Estimates, from a fitted model

Columns: ML-estimated coefficient of thermal conductivity [W/(m K)]; ML-estimated bulk modulus [gigapascals]; ML-estimated Debye temperature [K]
Ga$_{4}$Cd$_{4}$GeTe$_{12}$: 1.11 31 180
monoclinic Cs$_{3}$SnP$_{7}$ [P2$_{1}$/m]: 1.01 17 180
Rb2HfMoF10: 1.16 29 250
CoGa$_{2}$: 34.8 130 410
Ba$_{4}$Be$_{2}$Zn$_{3}$Sb$_{2}$As$_{4}$: 1.47 47 250
Ca$_{4}$GdBi$_{3}$O$_{10}$: 1.26 73 320
LiY$_{0.07}$Lu$_{0.93}$F$_{4}$: 4.18 90 360
Pr$_{3}$Os$_{3}$Sb$_{7}$: 6.5 100 240
ZrCoSb$_{0.32}$Sn$_{0.68}$: 7.7 130 340
NiSiS3: 4.91 40 290
Nd$_{0.75}$Ho$_{0.25}$: 9.7 35 160
Ge$_{2}$Pd: 24.6 120 260
KBr0.8I0.2 [Fm-3m]: 2.18 14 160
As$_{2}$Se$_{2.54}$S$_{0.46}$: 1.15 17 180
YH$_{3}$I$_{2}$O$_{8}$: 1.03 41 280
BeB$_{2}$C$_{2}$: 55 200 1200
Sc6In16Ni7 [Fm-3m]: 19.4 90 280
Rb4LaI7: 0.493 11 110
tetragonal SrSiAs$_{2}$ [I-42d]: 3.74 52 250
CaAl$_{2}$P$_{2}$: 9.3 72 470
GePbS$_{2}$: 0.84 41 190
Sm$_{2}$Te$_{2}$Se: 1.22 50 200
SrAg2S2: 1.08 57 230
CsCeI5: 0.479 9 93